# Values estimated by a neural network

AgCe2P3 (Pnma) was studied in ML-r2SCAN meta-GGA, where its plasma frequency equals 0.52 eV.
Sc8CCo7 (Fm-3m) was studied in ML-r2SCAN meta-GGA, where its mean linear thermal expansion at 300 K equals 10.3 ppm/K.
Within ML-HSE06 hybrid DFT, silicon substituting for antimony in GaIr2Nb2Sb (I-42d) (remark: further charges may be stable) is found to have a transition level above valence band (0/-1) of 0.00 eV.
Within ML-r2SCAN with HSE06 band edges, Ti3Pt5 on AlGaN2(10-10) (remark: this method failed a lab check) is found to have an electron barrier of 1.62 eV.
A plutonium self-interstitial in Pa2Pu2O9 (P-1) (defect formation energy minimized over growth conditions) was studied in ML-r2SCAN with HSE06 band edges (remark: further charges may be stable), where its formation energy with Fermi level in mid gap equals 1.24 eV.
Within ML-r2SCAN meta-GGA, VNb3Na2O11 (P1) is found to have a shear modulus of 58 GPa.
Within ML-r2SCAN meta-GGA, a film of Sc3Bi on ZrO2 (remark: a learned potential made the glass) is found to have a unrelaxed work of separation of 3.63 J/m².
Within ML-r2SCAN meta-GGA, a-Y21.1Si17.2O53.1N8.6 (remark: a learned potential made the glass) is found to have a predicted gap with tail states of 3.82 eV.
A sodium monovacancy in V2Cu5NaS8 (P-42m) was studied in ML-HSE06 hybrid DFT (remark: further charges may be stable), where its transition level above valence band (0/-1) equals 0.18 eV.
Within ML-r2SCAN meta-GGA, Sr and Ta on each other's sites in Sr2Ta2O7 (Cmcm) (charge: 0) is found to have an energy to exchange two nearby atoms of 4.20 eV.
C8H8Br2PdN2S2 (C2/c) was studied in ML-r2SCAN+rVV10, where its mean electron mass equals 4.2 electron masses.
Within ML-HSE06 hybrid DFT, magnesium substituting for indium in GaInP2S8 (P222) (remark: further charges may be stable) is found to have a transition level above valence band (0/-1) of 0.68 eV.
AlAu4Ag2Ba2 (I4/mmm) was studied in ML-r2SCAN meta-GGA, where its plasma frequency equals 4.89 eV.
Within an ML model of a dielectric-dependent hybrid+SOC, K0.5Ag0.5Ta0.75Nb0.25O3/KTaO3 on LaSc0.75In0.25O3(001) (remark: this method failed a lab check) is found to have an electron barrier from the first layer into the second of 0.17 eV.
Within ML-r2SCAN meta-GGA, K2Li2US4 (Cm) is found to have an electronic permittivity by r2SCAN of 4.41.
Cs2K3Rb3As4Se (P-1) was studied in ML-HSE06 hybrid DFT, where its predicted band gap equals 0.92 eV.
Within ML-r2SCAN+rVV10, Sr3Se2S (I4/mmm) (at 300 K) is found to have an isotopically pure lattice thermal conductivity of 9.0 W/(m K).
Within ML-r2SCAN meta-GGA, the (0 1 0) face of Bi2YLaO6 (Pmc21) is found to have an ionization potential of 5.22 eV.
Cs2WO6Sn (P21/m) was studied in ML-HSE06 hybrid DFT, where its energy of formation equals -1.95 eV per atom.
Within ML-DD-RSH-CAM, V on Na's site in NaLi3GeO4 (I41/a) (remark: further charges may be stable) is found to have a transition level above valence band (+1/0) of 6.56 eV.
potassium pentachlorooxomolybdate(V) (K2MoOCl5) (Pnma) was studied in ML-r2SCAN+rVV10, averaged at 300 K, where its mean hole mass equals 18.4 mₑ.
TaSrNaO4 (Cmcm) was studied in ML-r2SCAN meta-GGA, where its mean electron mass equals 0.61 electron masses.
YPd3 on SiGe(001) was studied in ML-r2SCAN with HSE06 band edges (remark: this method failed a lab check), where its electron barrier equals 0.65 eV.
Ga12CoU4 (Im-3m) was studied in ML-r2SCAN meta-GGA, where its plasma frequency equals 2.27 eV.